Learned estimates of DFT results for known or invented materials:

When MgZr14In9Sn4Pd2 (space group P-4m2) is calculated with ML-r2SCAN, the first (lowest) plasmon energy is 14.4 eV.
We ran ML-r2SCAN on MgPd3B (space group Cm) and found that its first (lowest) plasmon energy is 13.4 eV.
We ran ML-r2SCAN on NiCuP (space group Pmmm) and found that its first (lowest) plasmon energy is 20.2 eV.
We ran ML-r2SCAN on Ca<sub>6</sub>Zn<sub>3</sub>InSi<sub>6</sub>Sn<sub>2</sub> (space group Cm) and found that its first (lowest) plasmon energy is 13.4 eV.
We ran ML-r2SCAN on Hf<sub>2</sub>Zr<sub>5</sub>Zn<sub>5</sub>Rh<sub>3</sub> (space group P-62m) and found that its first (lowest) plasmon energy is 14.9 eV.
When Cs2La2Ti2CoIrRh2 (space group Pmma) is calculated with ML-r2SCAN, the first (lowest) plasmon energy is 9.2 eV.
We ran ML-r2SCAN on La<sub>2</sub>AgSb<sub>4</sub>Ge<sub>3</sub> (space group P2/m) and found that its first (lowest) plasmon energy is 13.9 eV.
When BiInO<sub>4</sub> (space group P-42<sub>1</sub>m) is calculated with ML-r2SCAN, the first (lowest) plasmon energy is 4.1 eV.
We ran ML-r2SCAN on Y<sub>6</sub>TiPtAu<sub>2</sub> (space group Cmmm) and found that its first (lowest) plasmon energy is 12.1 eV.
When La<sub>2</sub>Pd<sub>2</sub>Cu (space group Immm) is calculated with ML-r2SCAN, the first (lowest) plasmon energy is 10.7 eV.
We ran ML-r2SCAN on CaPdPtSi<sub>2</sub> (space group P6<sub>3</sub>/mmc) and found that its first (lowest) plasmon energy is 16.2 eV.
We ran ML-r2SCAN on ScPt<sub>6</sub>Al<sub>5</sub> (space group Immm) and found that its first (lowest) plasmon energy is 18.8 eV.
We ran ML-r2SCAN on Ta<sub>2</sub>IrPd (space group P4/mmm) and found that its first (lowest) plasmon energy is 14.2 eV.
We ran ML-r2SCAN on Ti<sub>3</sub>Ir<sub>4</sub>Al (space group I4/mmm) and found that its first (lowest) plasmon energy is 16.7 eV.
We ran ML-r2SCAN on La<sub>4</sub>SrCa<sub>5</sub> (space group P4/mmm) and found that its first (lowest) plasmon energy is 8.7 eV.
When SrMg<sub>2</sub>GeSi (space group I4mm) is calculated with ML-r2SCAN, the first (lowest) plasmon energy is 13.2 eV.
When Sc<sub>6</sub>NiZn (space group P4/mmm) is calculated with ML-r2SCAN, the first (lowest) plasmon energy is 12.9 eV.
We ran ML-r2SCAN+rVV10 on AuAl<sub>4</sub>Se<sub>2</sub>S (space group Amm2) and found that its first (lowest) plasmon energy is 14.1 eV.
We ran ML-r2SCAN on Ta2IrAl3 (space group R-3m) and found that its first (lowest) plasmon energy is 20.9 eV.
When Zr<sub>10</sub>Co<sub>4</sub>Bi<sub>6</sub>Ir (space group Amm2) is calculated with ML-r2SCAN+rVV10, the first (lowest) plasmon energy is 16.7 eV.
When Sr<sub>2</sub>MnSi (space group Amm2) is calculated with ML-r2SCAN, the first (lowest) plasmon energy is 10.5 eV.
We ran ML-r2SCAN on Ca<sub>6</sub>MgZn<sub>2</sub> (space group Immm) and found that its first (lowest) plasmon energy is 9.6 eV.
When Ru<sub>12</sub>Zn<sub>2</sub>P<sub>7</sub> (space group P-6) is calculated with ML-r2SCAN, the first (lowest) plasmon energy is 23.1 eV.
We ran ML-r2SCAN on Zr<sub>2</sub>Rh<sub>5</sub>AlSi<sub>2</sub> (space group P4/mbm) and found that its first (lowest) plasmon energy is 19.0 eV.
We ran ML-r2SCAN on ScPd<sub>2</sub> (space group C2/m) and found that its first (lowest) plasmon energy is 9.9 eV.
When Sr<sub>3</sub>Si<sub>2</sub>Pd<sub>3</sub>In (space group Amm2) is calculated with ML-r2SCAN, the first (lowest) plasmon energy is 11.8 eV.
We ran ML-r2SCAN on YMgPPd5 (space group R-3m) and found that its first (lowest) plasmon energy is 11.8 eV.
When YAgB<sub>5</sub> (space group P4/mmm) is calculated with ML-r2SCAN, the first (lowest) plasmon energy is 17.4 eV.
When Sc2Ir5B4 (space group Fmmm) is calculated with ML-r2SCAN, the first (lowest) plasmon energy is 19.1 eV.
We ran ML-r2SCAN on Ba<sub>6</sub>RhAg (space group R-3) and found that its first (lowest) plasmon energy is 5.7 eV.
We ran ML-r2SCAN on La<sub>2</sub>Ni<sub>4</sub>GaSi (space group P-3m1) and found that its first (lowest) plasmon energy is 13.0 eV.
We ran ML-r2SCAN on Dy2Ir3Ag3 (space group P21/c) and found that its first (lowest) plasmon energy is 11.9 eV.